Estimated by a model fitted to DFT

- 4H-SiC (P6₃mc), fluorine–boron complex (Fᵢ–B_C): estimated HSE06 (remark: shallow levels aren't counted) transition level above valence band (+2/+1) 0.33 eV
- alpha-quartz SiO₂, magnesium–iron complex (Mg_Si–Fe_Si): ML-HSE06 (remark: shallow levels aren't counted) transition level above valence band (-1/-2) 3.51 eV
- InGaZnO4 (P2/m), vacancy of In next to a vacancy of In, an ordered alloy: ML-estimated HSE06 (remark: shallow levels aren't counted) transition level above valence band (-4/-5) 2.41 eV
- monoclinic HfO2 (P21/c), Sc on Hf's site next to Si on O's site: ML-HSE06 (remark: shallow levels aren't counted) transition level above valence band (+5/+3) 2.25 eV
- diamond cubic Si, oxygen–palladium complex (Oᵢ–Pd_Si): ML-estimated HSE06 (remark: shallow levels aren't counted) transition level above valence band (0/-1) 0.94 eV